* Sc4Ta3NbB7 [Immm]: ML-r²SCAN unscreened plasma frequency 3.24 eV
* amorphous In64N31H5 at 2.709 g/cm³: ML-r2SCAN+rVV10 (remark: a learned potential made the glass) Young's modulus of elasticity 106 GPa
* La2Cu3Si (20-21) surface [P6/mmm]: ML-r²SCAN work function φ 3.06 eV
* Tl2BaSb2O7 [I4/mmm]: ML-r²SCAN effective mass of a hole (m*h) 1.33 m_0